## Zn₈Ti₇OsN₁₆ [P1]
ML-r²SCAN results
hole mass: 4.7 m_e

## K₆Mg₇SiSn₄ [C2/c]
ML-r²SCAN results
hole mass: 1.07 m_e

## SrZn₆Co₄O₁₅ [P1]
ML-r²SCAN+U results
hole mass: 6.1 m_e

## BiSe₂O₆ [R3]
ML-r²SCAN+U results
hole mass: 3.6 m_e